Estimates, from a fitted model

Columns: ML-estimated thermal conductivity [W m⁻¹ K⁻¹]; ML-estimated Young's modulus [GPa]; ML-estimated average volume per atom [Å³/atom]; ML-estimated formation enthalpy per atom [eV/atom]; ML-estimated point of fusion [kelvins]
Na0.8Rb0.2I = 1.01 18.3 37.8 -1.53 867
Ta0.38Nb0.62AgO3 = 1.74 170 12.20 -2.13 1560
Pt₂CsBr₅ = 0.83 18.3 31.0 -0.82 745
GaGeTe₃ = 1.04 41.0 29.8 -0.27 840
NdSbS₂O = 1.76 77 21.2 -1.83 1329
Zr₄VTl₃ = 4.69 123 21.3 -0.27 1620
Cu3BiO4 = 2.73 87 12.52 -0.87 1244
In₂Na₂As₃ = 1.59 43.1 25.3 -0.42 1035
Lu₂Er₂Yb₂Ge₆O₂₁ (C2/m) = 3.82 167 13.17 -2.90 2048
Sr₀.₈Cu₀.₂CO₃ = 1.88 71 12.73 -2.27 1293
Tl₄Si₃Se₁₄ = 0.57 25.7 28.1 -0.37 789
Ir₀.₉Bi₀.₈₄Se₀.₉₈S₀.₀₂ (P2₁3) = 4.05 164 20.7 -0.38 1559
ZnSc₂O₄ = 8.7 206 11.83 -3.33 2346
YZrN = 16.8 171 17.73 -1.41 2233
BiMgRb (P4/nmm) = 2.52 32.8 35.1 -0.57 1062
InRbS₂O₆ = 1.72 37.9 15.98 -1.69 930
CrGeSe₃ = 2.78 54 22.2 -0.54 1134
Nb4Te4As = 1.52 104 23.8 -0.62 1677
SrAg2Te2 = 0.62 39.0 28.4 -0.83 1278
Ho8Cu6SO17 = 2.22 122 13.75 -2.77 1733
K₅SiAs₃ (Pnma) = 0.93 23.5 31.1 -0.59 1014
NaBa₂ClO₆ = 1.88 90 14.08 -1.80 1212
NiSrAs = 16.0 86 21.8 -0.86 1433
HgAl2Te4 = 1.18 44.9 31.3 -0.50 1143
CeOSbTe2 = 0.73 54 26.3 -1.55 1275
Ca₀.₈₇₄Sr₀.₀₄₆P = 2.29 80 23.9 -1.21 1611
Ag₂CrEr₆ = 1.67 59 25.8 -0.13 1134
Na₄P₂Zn = 2.31 33.6 25.6 -0.50 1057
BaO₃Os₀.₈₅Ir₀.₁₅ = 1.90 127 13.84 -2.01 1679
Nd2C2O7 = 1.50 109 12.26 -2.78 1499
CdSiMo₃P₈ = 5.2 192 16.37 -0.41 1580
Hf₀.₇₄₂₅Pt₀.₂₄₇₅Pd₀.₀₈Se₂ = 3.70 56 23.3 -1.13 1509